ML-DFT (r2SCAN) gives CaZnO₂ (#62) an average LO phonon energy of 60 meV.

ML-DFT (r2SCAN) gives ZnCr2N4 (P63/mmc) a Young's modulus of elasticity of 234 GPa.

ML-DFT (r2SCAN) gives Mg₈SiPb₂ (#71) a real dielectric function ε_1(633 nm) of -5.

ML-r2SCAN + SOC predicts that Cs₅Si₃Ag₂Ge₂Au₃ (#64) has a valence-band spin splitting Δ_v of 0.0 meV.

ML-DFT (r2SCAN) gives Dy₃Ga₅O₁₂ (#149) a vibrational Helmholtz free energy at 200 K of 56 meV per atom.

ML-r2SCAN+rVV10 predicts that ScSb₃ (#25) has a ρλ product along the best axis of 47 ×10⁻¹⁶ Ω m².

ML-r2SCAN+U+rVV10 gives KRbPuAgBr₆ (#1) a theoretical density of 4.5 g/cm3.

ML-DFT (r2SCAN) gives weberite-type Ca₂Sb₂O₇ a stiffness matrix element C11 of 293 GPa.